Estimates, from a fitted model

ML-estimated volume per atom [Å³]
LiHoO₂ (Pnma) 12.8
Zr2CoPd 17.5
Cs₂Ti₆O₁₃ (C2/m) 13.6
PrPdRu 19.0
TaH₅O₃NCl₅ 16.2
O₈H₆AgAs₄ 12.1
NaSrCoF6 14.1
Sc₃MgO 18.0